Estimates for ideal, clean interfaces

Q: What does ML-predicted r²SCAN+rVV10 give for LaScO₃ (100) covered by V (110) (remark: this method failed a lab check: a work of adhesion's change between two substrates)?
A: The W_sep is 2.49 J m⁻².

Task: estimate the ML-predicted r²SCAN+rVV10 result for Y₂BiO₂ (103) on a Hf₂Si (101) substrate.
Answer: W_sep 1.97 J m⁻²

Q: What does ML-predicted r²SCAN+rVV10 give for Ir₂P (110) on a HfGeTe₄ (010) substrate (remark: this method failed a lab check: work of separation)?
A: The W_sep is 1.08 J m⁻².

Q: What does ML-predicted r²SCAN+rVV10 give for Pm-3m BaMoO3(111) on P6/mmm YSi2(10-10)?
A: The W_sep is 2.55 J m⁻².

Q: What does ML-predicted r²SCAN+rVV10 give for DyH₂ (110) on a Cr₃C (010) substrate?
A: The W_sep is 2.91 J m⁻².

Q: What does ML-predicted r²SCAN+rVV10 give for YAlO₃ (001) covered by Sr (111) (remark: this method failed a lab check: a work of adhesion's change between two substrates)?
A: The W_sep is 0.99 J m⁻².

Q: What does ML-predicted r²SCAN+rVV10 give for Si₂N₂O (010) covered by Ta (110) (remark: this method failed its lab check)?
A: The W_sep is 2.91 J m⁻².

Task: estimate the ML-predicted r²SCAN+rVV10 result for Fm-3m CeO2(111) on Fm-3m Cs2TeCl6(111).
Answer: W_sep 0.35 J m⁻²

Q: What does ML-predicted r²SCAN+rVV10 give for MgPd (110) on a Cu₂CdSiTe₄ (001) substrate (remark: this method failed a lab check: work of separation)?
A: The W_sep is 1.1 J m⁻².

Q: What does ML-predicted r²SCAN+rVV10 give for NbN (110) covered by Na (110) (remark: this method has passed no lab check, and failed one on pairs that react)?
A: The W_sep is 1.6 J m⁻².

Task: estimate the ML-predicted r²SCAN+rVV10 result for Bi₄O₇ (010) on a La₂O₂S (0001) substrate.
Answer: W_sep 0.63 J m⁻²

Task: estimate the ML-predicted r²SCAN+rVV10 result for TiAl-ended Ti₃AlN (001) covered by Ni (001) (remark: this method has passed no lab check, and failed one on pairs that react).
Answer: W_sep 4.4 J m⁻²

Q: What does ML-predicted r²SCAN+rVV10 give for Fd-3m ZrMo2(111) on Im-3m Nb(111)?
A: The W_sep is 5.11 J m⁻².

Task: estimate the ML-predicted r²SCAN+rVV10 result for tungsten carbide-structured TaN (10−10) covered by Pb (001) (remark: this method has passed no lab check, and failed one on pairs that react).
Answer: W_sep 0.84 J m⁻²

Q: What does ML-predicted r²SCAN+rVV10 give for Mg₂PN₃ (100) on a LiO (0001) substrate?
A: The W_sep is 1.23 J m⁻².

Task: estimate the ML-predicted r²SCAN+rVV10 result for P63/mmc Zr(0001) on I4/m Ti4O5(101).
Answer: W_sep 3.28 J m⁻²

Q: What does ML-predicted r²SCAN+rVV10 give for Ru (10-11) on a TcP₃ (100) substrate (remark: this method failed a lab check: work of separation)?
A: The W_sep is 3.71 J m⁻².

Task: estimate the ML-predicted r²SCAN+rVV10 result for NaMgAs (001) on a cubic CdSe (100) substrate.
Answer: W_sep 0.71 J m⁻²

Q: What does ML-predicted r²SCAN+rVV10 give for LiTl (100) on an AlF₃ (01-12) substrate (remark: this method failed a lab check: work of separation)?
A: The W_sep is 0.86 J m⁻².

Q: What does ML-predicted r²SCAN+rVV10 give for Sr₂Nb₅O₉ (001) on a ZnGeAs₂ (100) substrate (remark: this method failed a lab check: work of separation)?
A: The W_sep is 1.35 J m⁻².

Q: What does ML-predicted r²SCAN+rVV10 give for ZrGe (010) on a TiO₂ (101) [P4₂/mnm] substrate (remark: this method failed a lab check: work of separation)?
A: The W_sep is 1.81 J m⁻².

Task: estimate the ML-predicted r²SCAN+rVV10 result for VB (101) covered by Rh (111) (remark: this method has passed no lab check, and failed one on pairs that react).
Answer: W_sep 4.78 J m⁻²

Task: estimate the ML-predicted r²SCAN+rVV10 result for Fe (100) on a LiGa (111) substrate.
Answer: W_sep 2.48 J m⁻²

Q: What does ML-predicted r²SCAN+rVV10 give for KBr (110) on an InGaSb₂ (001) [zincblende (100)] substrate?
A: The W_sep is 0.44 J m⁻².

Task: estimate the ML-predicted r²SCAN+rVV10 result for β-Co (111) on an Y₂BiO₂ (101) substrate.
Answer: W_sep 1.62 J m⁻²

Q: What does ML-predicted r²SCAN+rVV10 give for PrHg (100) on a GeSe (001) substrate (remark: this method failed a lab check: work of separation)?
A: The W_sep is 2.66 J m⁻².

Task: estimate the ML-predicted r²SCAN+rVV10 result for Mo₂GaC (10-10) on a rhombohedral GeTe (11-20) substrate (remark: this method failed a lab check: work of separation).
Answer: W_sep 1.16 J m⁻²

Task: estimate the ML-predicted r²SCAN+rVV10 result for Im-3m W(111) on Fm-3m ScB12(111).
Answer: W_sep 5.61 J m⁻²

Task: estimate the ML-predicted r²SCAN+rVV10 result for Fm-3m VH2(111) on Fm-3m YSb(100).
Answer: W_sep 1.22 J m⁻²

Task: estimate the ML-predicted r²SCAN+rVV10 result for Ti₃AlN (110) on a LaCuO₂ (01-12) substrate (remark: this method failed a lab check: work of separation).
Answer: W_sep 2.53 J m⁻²

Q: What does ML-predicted r²SCAN+rVV10 give for P63/mmc Co(0001) on R-3m Ti8C5(0001)?
A: The W_sep is 4.91 J m⁻².

Q: What does ML-predicted r²SCAN+rVV10 give for MoP (10-11) on a BaCu₂Se₂ (001) substrate (remark: this method failed a lab check: work of separation)?
A: The W_sep is 2.2 J m⁻².